ML-HSE06 predicts that a Ba2MgAl6S12(001) slab [P-1] (from the bulk band edges) has a VBM depth below vacuum of 6.32 eV.
ML-r2SCAN predicts that a Mg2As2O7(010) slab [C2/m] (from the bulk band edges) has a VBM depth below vacuum of 7.53 eV.
ML-HSE06 predicts that a EuEr2S4(012) slab [Pnma] (from the bulk band edges) (remark: 4f levels left out) has a VBM depth below vacuum of 4.97 eV.
ML-r²SCAN+rVV10 predicts that the (111) surface of KLiSc2Te4 [Cmcm] (from the bulk band edges) has a VBM depth below vacuum of 4.55 eV.
ML-r2SCAN predicts that a Nd16Tl3VO28(1-12) slab [P-1] (from the bulk band edges) (remark: 4f levels left out) has a VBM depth below vacuum of 4.82 eV.
ML-HSE06 predicts that a BaCa(CO3)F2(11-20) slab [P6_3/m] (from the bulk band edges) has a VBM depth below vacuum of 7.68 eV.
ML-r²SCAN+rVV10 gives a SrLaPSe(11-20) slab [R3m] (from the bulk band edges) a VBM depth below vacuum of 4.22 eV.
ML-HSE06 predicts that a cubic perovskite BiGaO3(110) slab (from the bulk band edges) has a VBM depth below vacuum of 6.86 eV.
ML-r2SCAN gives a Nd2O2Te(112) slab [I4/mmm] (from the bulk band edges) (remark: 4f levels left out) a VBM depth below vacuum of 4.14 eV.
ML-r²SCAN+rVV10 gives a GeSe2(110) slab [I-42d] (from the bulk band edges) a VBM depth below vacuum of 6.05 eV.
ML-r2SCAN gives a Cd2GaPN4(110) slab [Pmn2_1] (from the bulk band edges) a VBM depth below vacuum of 4.49 eV.
ML-HSE06 predicts that a TlPbZrTaO6(010) slab [Pmn2_1] (from the bulk band edges) has a VBM depth below vacuum of 5.79 eV.
ML-HSE06 predicts that a Ga4Se3(031) slab [Pnnm] (from the bulk band edges) has a VBM depth below vacuum of 5.09 eV.
ML-HSE06 gives a Sr(BF4)2(11-1) slab [C2/m] (from the bulk band edges) a VBM depth below vacuum of 11.33 eV.
ML-r2SCAN gives the (201) surface of CaMgGeO4 [Pnma] (from the bulk band edges) a VBM depth below vacuum of 6.90 eV.
ML-HSE06 predicts that a C14H16YN2O6Se(100) slab [C2/c] (from the bulk band edges) has a VBM depth below vacuum of 5.93 eV.
ML-HSE06 gives an In2HfF6(010) slab [Cm] (from the bulk band edges) a VBM depth below vacuum of 5.61 eV.
ML-HSE06 gives an AgIn5Te4S4(001) slab [P-42m] (from the bulk band edges) a VBM depth below vacuum of 5.81 eV.
ML-r2SCAN gives an YGaCO5(010) slab [Pbam] (from the bulk band edges) a VBM depth below vacuum of 7.85 eV.
ML-r2SCAN gives a Ba2Ag(PO4)2(310) slab [C2/m] (from the bulk band edges) a VBM depth below vacuum of 6.11 eV.
ML-r2SCAN gives a La3MnAlSe7(10-10) slab [P6_3] (from the bulk band edges) a VBM depth below vacuum of 5.21 eV.
ML-HSE06 predicts that a ScHfVSiO8(100) slab [I-4m2] (from the bulk band edges) has a VBM depth below vacuum of 8.78 eV.
ML-HSE06 predicts that a Sr2Ge(013) slab [Pnma] (from the bulk band edges) has a VBM depth below vacuum of 2.82 eV.
ML-HSE06 predicts that a Ga19SbAs20(110) slab [I-4] (from the bulk band edges) has a VBM depth below vacuum of 5.02 eV.